{"formula": "bixbyite-type Pr₂O₃(110) covered by HgF₂(111)", "xc": "ML-r2SCAN+rVV10 with HSE06 band edges", "remark": "4f levels left out", "valence band lineup (HgF₂ measured from Pr₂O₃) [eV]": -1.28}
{"formula": "P63mc CdS(11-20) on Fd-3m Ge(110)", "xc": "ML-r2SCAN+rVV10 with HSE06 band edges", "valence band lineup (CdS measured from Ge) [eV]": -1.99}
{"formula": "TlBr(110) covered by Mg₂Si(110)", "xc": "ML-r2SCAN+rVV10 with HSE06 band edges", "valence band lineup (Mg₂Si measured from TlBr) [eV]": 2.12}
{"formula": "K₂Se(110) covered by orthorhombic SrZrO₃(010), coincidence cell 2", "xc": "ML-r2SCAN+rVV10 with HSE06 band edges", "valence band lineup (SrZrO₃ measured from K₂Se) [eV]": -2.06}
{"formula": "NaYS₂(0001) covered by ThCu₂P₂(0001)", "xc": "ML-r2SCAN+rVV10 with HSE06 band edges", "valence band lineup (ThCu₂P₂ measured from NaYS₂) [eV]": 0.98}
{"formula": "MnS(100) covered by SrP(101̄0)", "xc": "ML-r2SCAN+rVV10 with HSE06 band edges", "valence band lineup (SrP measured from MnS) [eV]": 0.94}
{"formula": "InGaO₃(101̄0) covered by HgCdO₂(100)", "xc": "ML-r2SCAN+rVV10 with HSE06 band edges", "valence band lineup (HgCdO₂ measured from InGaO₃) [eV]": 0.67}
{"formula": "PtS(100) covered by Nd₂O₂Se(0001)", "xc": "ML-r2SCAN+rVV10 with HSE06 band edges", "remark": "4f levels left out", "valence band lineup (Nd₂O₂Se measured from PtS) [eV]": -0.42}
{"formula": "Xe(100) covered by KCl(110)", "xc": "ML-r2SCAN+rVV10 with HSE06 band edges", "valence band lineup (KCl measured from Xe) [eV]": 0.87}
{"formula": "LaCuOS(001) covered by KAuO₂(010)", "xc": "ML-r2SCAN+rVV10 with HSE06 band edges", "valence band lineup (KAuO₂ measured from LaCuOS) [eV]": -1.34}
{"formula": "MgO(100) covered by NaLuS₂(101̄4)", "xc": "ML-r2SCAN+rVV10 with HSE06 band edges", "valence band lineup (NaLuS₂ measured from MgO) [eV]": 1.55}
{"formula": "LaSeF(101̄2) covered by Sr₃P₂O₈(0001)", "xc": "ML-r2SCAN+rVV10 with HSE06 band edges", "valence band lineup (Sr₃P₂O₈ measured from LaSeF) [eV]": -2.29}
{"formula": "hexagonal MoS₂(0001) covered by Ca₃BN₃(110)", "xc": "ML-r2SCAN+rVV10 with HSE06 band edges", "valence band lineup (Ca₃BN₃ measured from MoS₂) [eV]": 0.95}
{"formula": "Cmcm Sr2Ta2O7(010) on R-3m LiRhO2(10-14)", "xc": "ML-r2SCAN+rVV10 with HSE06 band edges", "valence band lineup (Sr₂Ta₂O₇ measured from LiRhO₂) [eV]": -2.64}
{"formula": "Cu₃VS₄(100) covered by GeSe(001)", "xc": "ML-r2SCAN+rVV10 with HSE06 band edges", "valence band lineup (GeSe measured from Cu₃VS₄) [eV]": 0.48}
{"formula": "Cmcm Sr3Sn2O7(100) on Fd-3m Si(100)", "xc": "ML-r2SCAN+rVV10 with HSE06 band edges", "valence band lineup (Sr₃Sn₂O₇ measured from Si) [eV]": -3.56}
{"formula": "LaSeF(101̄0) covered by SrTiO₃(110)", "xc": "ML-r2SCAN+rVV10 with HSE06 band edges", "valence band lineup (SrTiO₃ measured from LaSeF) [eV]": -1.75}
{"formula": "WSe₂(0001) covered by Bi₂OS₂(001)", "xc": "ML-r2SCAN+rVV10 with HSE06 band edges", "valence band lineup (Bi₂OS₂ measured from WSe₂) [eV]": -0.40}
{"formula": "HfS₂(0001) covered by SrZnO₂(001), coincidence cell 2", "xc": "ML-r2SCAN+rVV10 with HSE06 band edges", "valence band lineup (SrZnO₂ measured from HfS₂) [eV]": 0.03}
{"formula": "K₃Bi(0001) covered by AuBr(001)", "xc": "ML-r2SCAN+rVV10 with HSE06 band edges", "valence band lineup (AuBr measured from K₃Bi) [eV]": -1.67}
{"formula": "Mg₂V₂O₇(010) covered by SrHBr(001)", "xc": "ML-r2SCAN+rVV10 with HSE06 band edges", "valence band lineup (SrHBr measured from Mg₂V₂O₇) [eV]": 1.75}
{"formula": "ZnSe(110) covered by OsSb₂(010)", "xc": "ML-r2SCAN+rVV10 with HSE06 band edges", "valence band lineup (OsSb₂ measured from ZnSe) [eV]": 0.48}
{"formula": "rhombohedral InSe(0001) covered by ScTaO₄(010)", "xc": "ML-r2SCAN+rVV10 with HSE06 band edges", "valence band lineup (ScTaO₄ measured from InSe) [eV]": -2.34}
{"formula": "Bi₂GeTe₄(0001) covered by CaSb₂O₆(101̄2)", "xc": "ML-r2SCAN+rVV10 with HSE06 band edges", "valence band lineup (CaSb₂O₆ measured from Bi₂GeTe₄) [eV]": -3.21}
{"formula": "4H SiC(112̄0) covered by MgO(100)", "xc": "ML-r2SCAN+rVV10 with HSE06 band edges", "valence band lineup (MgO measured from SiC) [eV]": -3.03}
{"formula": "Pnma SrSnO3(101) on Fd-3m Ge(100), fit 2", "xc": "ML-r2SCAN+rVV10 with HSE06 band edges", "valence band lineup (SrSnO₃ measured from Ge) [eV]": -3.23}
{"formula": "TaON(100) covered by Y₆WO₁₂(112̄0)", "xc": "ML-r2SCAN+rVV10 with HSE06 band edges", "valence band lineup (Y₆WO₁₂ measured from TaON) [eV]": 0.76}
{"formula": "SrSi₆N₈(110) covered by LaLuO₃(100), coincidence cell 2", "xc": "ML-r2SCAN+rVV10 with HSE06 band edges", "valence band lineup (LaLuO₃ measured from SrSi₆N₈) [eV]": -1.15}
{"formula": "CdTe(111)B covered by KAlF₄(001)", "xc": "ML-r2SCAN+rVV10 with HSE06 band edges", "valence band lineup (KAlF₄ measured from CdTe) [eV]": -4.41}
{"formula": "Si(100) covered by ZnWO₄(111), coincidence cell 2", "xc": "ML-r2SCAN+rVV10 with HSE06 band edges", "valence band lineup (ZnWO₄ measured from Si) [eV]": -3.42}
{"formula": "La₄Ti₃O₁₂(0001) covered by Ca₄As₂O(103)", "xc": "ML-r2SCAN+rVV10 with HSE06 band edges", "valence band lineup (Ca₄As₂O measured from La₄Ti₃O₁₂) [eV]": 3.57}
{"formula": "Cu₂O(110) covered by SrCl₂(110)", "xc": "ML-r2SCAN+rVV10 with HSE06 band edges", "valence band lineup (SrCl₂ measured from Cu₂O) [eV]": -2.99}